Estimated by a model fitted to DFT

We ran estimated r2SCAN+rVV10 on tetragonal PtS (100)/hexagonal YSF (0001) and found that its interfacial work of separation is 0.77 J m⁻².

When orthorhombic HfGeTe4 (010)/tetragonal ZnGeAs2 (110) is calculated with estimated r2SCAN+rVV10, the interfacial work of separation is 0.32 J m⁻².

We ran estimated r2SCAN+rVV10 on R3m NiS(02-21) on Cmce Ga(100) and found that its interfacial work of separation is 1.33 J m⁻².

We ran estimated r2SCAN+rVV10 on I4/mcm Cr5B3(112) on R-3m Bi2Te2S(0001) (remark: this method failed a lab check: work of separation) and found that its interfacial work of separation is 2.42 J m⁻².

When orthorhombic Ti3B4 (001)/ferroelectric orthorhombic HfO2 (100) is calculated with estimated r2SCAN+rVV10 (remark: this method failed a lab check: work of separation), the interfacial work of separation is 2.1 J m⁻².

We ran estimated r2SCAN+rVV10 on cubic Nb3Pt (110)/cubic YPt3 (110) and found that its interfacial work of separation is 5.36 J m⁻².

When Im-3m Li(110) on P6322 BaAl2O4(10-10) is calculated with estimated r2SCAN+rVV10 (remark: this method failed a lab check: work of separation), the interfacial work of separation is 1.76 J m⁻².

We ran estimated r2SCAN+rVV10 on orthorhombic Mo2C (101)/D03 Fe3Si (111) and found that its interfacial work of separation is 4.85 J m⁻².

We ran estimated r2SCAN+rVV10 on Pm-3n V3Si(110) on Fm-3m TiN(100) and found that its interfacial work of separation is 3.33 J m⁻².

When Pnma Sb2S3(100) on I-42m Cu2ZnGeS4(001) is calculated with estimated r2SCAN+rVV10, the interfacial work of separation is 0.34 J m⁻².

We ran estimated r2SCAN+rVV10 on TiAl3-type NbGa3 (001)/tetragonal BaTe3 (001) (remark: this method failed a lab check: work of separation) and found that its interfacial work of separation is 1.43 J m⁻².

We ran estimated r2SCAN+rVV10 on P42/ncm AuBr(001) on F-43m GaSb(100) and found that its interfacial work of separation is 0.37 J m⁻².

We ran estimated r2SCAN+rVV10 on cubic ZrRu (110)/orthorhombic LaAsTe (001) (remark: this method failed a lab check: work of separation) and found that its interfacial work of separation is 1.77 J m⁻².

When CoAl (110) bonded to Ti-terminated TiB2 (0001) is calculated with estimated r2SCAN+rVV10 (remark: this method has passed no lab check, and failed one on pairs that react), the interfacial work of separation is 4.88 J m⁻².

When L12 VRh3 (100)/tetragonal InGaSb2 (100) [zincblende (110)] is calculated with estimated r2SCAN+rVV10 (remark: this method failed a lab check: work of separation), the interfacial work of separation is 2.81 J m⁻².

We ran estimated r2SCAN+rVV10 on cubic LaCd (100)/cubic GaAs (110) (remark: this method failed a lab check: work of separation) and found that its interfacial work of separation is 2.07 J m⁻².

When orthorhombic InS (100)/tetragonal AgLaOS (102) is calculated with estimated r2SCAN+rVV10, the interfacial work of separation is 0.85 J m⁻².

When rhombohedral Fe2O3 (0001)/orthorhombic BiTaO4 (010) is calculated with estimated r2SCAN+rVV10, the interfacial work of separation is 1.13 J m⁻².

When Pm-3m SmRh(111) on C2/m Pt3Si(11-1) is calculated with estimated r2SCAN+rVV10, the interfacial work of separation is 3.55 J m⁻².

We ran estimated r2SCAN+rVV10 on hexagonal MoS2 (0001)/rhombohedral CuRhO2 (10-14) and found that its interfacial work of separation is 0.36 J m⁻².